Note: every value here is a machine-learned estimate of the named method's result; none was calculated or measured. Some random noise has been added.

Question: For substitutional Re on the Te site adjacent to a single Si atom replacing Mo in monolayer MoTe2 (remark: all defects neutral), what is the pair binding energy in surrogate HSE06? Answer: about 2.6 eV.
In this work, the binding energy (separated minus paired, all defects neutral) for hexagonal La2O3 containing one As atom in place of a host O atom and one Li atom in place of a host La atom as nearest neighbours at the surrogate HSE06 level is 0.87 eV.
Q: What is the surrogate HSE06 binding energy (cost of moving the two defects far apart, all species neutral) for a defect pair in SiGe, ordered as zinc blende (the real alloy is random) with the Cr_Ge substitutional defect next to Co at a site normally held by Si? A: about 1.6 eV.
Note that the surrogate r2SCAN separation energy per unit area (after relaxation, impurity kept on the side that minimizes the energy) for Cr(110) on β-silicon nitride-type Si3N4(10-10) with 0.56 ML of H where the two meet (remark: not checked against measurements) is about 2.3 J/m².
As for the first-neighbour pair formed by Sb substituting for O and a single Nb interstitial in β-Ga2O3, the binding energy (separated minus paired, all defects neutral) with surrogate HSE06 comes out at 1.6 eV.
Surrogate HSE06 neutral-pair binding energy (positive when the pair is more stable than its separate neutral parts) for the Na_i defect and Re on the Si sublattice in adjacent positions in the SiGe lattice: 1.33 eV.
Method: surrogate r2SCAN+rVV10; property: work of separation (relaxed separated slabs minus the joined interface, per unit area, with the impurity on its preferred side); structure: the Rh(111)-on-TiO2(101) (rutile structure) interface carrying S at 6.0 atoms per nm² (remark: this method failed a lab check: a work of adhesion's change between two substrates); value: 0.4 J/m².
In surrogate HSE06, the binding energy associated with a pair of adjacent defects in Al2O3 (C2/m) comprising the B-on-Al substitution and an interstitial Li atom (remark: all defects neutral) is 2.47 eV.
